VReSi4 (Cmmm) by ML-DFT (r2SCAN) → predicted band gap 0.00 eV
amorphous Cr65Ba18K17 oxide by ML-r2SCAN+rVV10 (remark: a learned potential made the glass) → Young's modulus 33.6 GPa
amorphous Hf$_{0.56}$Si$_{0.32}$Zr$_{0.12}$O$_{1.825}$N$_{0.117}$ by ML-DFT (r2SCAN) (remark: a learned potential made the glass) → static dielectric constant 13.7
trigonal GaSiAsSe (P3m1) by ML-r2SCAN and r2SCAN+rVV10 → static permittivity 9.5
Hg$_{0.375}$Cd$_{0.625}$Se$_{0.625}$Te$_{0.375}$/Zn$_x$Cd$_{1-x}$Te (x = 0.4375) on a (110) CdTe substrate by ML-HSE06 with spin–orbit coupling (remark: this method failed a lab check) → hole barrier from the first layer into the second -0.08 eV
monoclinic Rb$_4$Ca$_3$V$_2$Fe$_3$P$_{10}$O$_{37}$ (Cm) by ML-hybrid DFT (HSE06) → electronic permittivity 2.76
amorphous Zr88Ca12 oxynitride with 22% N by ML-r2SCAN+rVV10 (remark: a learned potential made the glass) → density 5.24 g/cm³
rhombohedral K$_5$CdBrCl$_6$ (R-3c) by ML-r2SCAN+rVV10 → bulk modulus 21.9 GPa
amorphous Zr$_{21}$Se$_{79}$ by ML-r2SCAN+rVV10 (remark: a learned potential made the glass) → Young's modulus 23.8 GPa
Y2CoFeO6 (R-3), (01-12) surface, from the bulk band edges by ML-DFT (r2SCAN) → ionization potential 5.03 eV
CsAg2F6 (P4/m) by ML-DFT (r2SCAN) → plasma frequency 2.25 eV
GaAs/GaAs0.5P0.25Sb0.25 on GaP(001) by ML-HSE06 with spin–orbit coupling (remark: this method failed a lab check) → electron barrier from the first layer into the second -0.07 eV
monoclinic pentasodium aluminate (P2$_1$/m) by ML-DFT (r2SCAN) → hole mass 11.5 m_e
amorphous As$_{52}$Cu$_{21}$Te$_{27}$ by ML-r2SCAN with HSE06's shift (remark: a learned potential made the glass; this method failed a lab check) → predicted Tauc gap 0.76 eV
monoclinic Zr$_6$Sc$_{21}$V$_2$Pd$_2$ (C2/m) by ML-DFT (r2SCAN) → resistivity at 300 K 211 μΩ cm
amorphous 52Ta$_2$O$_5$-40HfO$_2$-8Al$_2$O$_3$ (mol%) by ML-DFT (r2SCAN) (remark: a learned potential made the glass) → static dielectric constant 16.9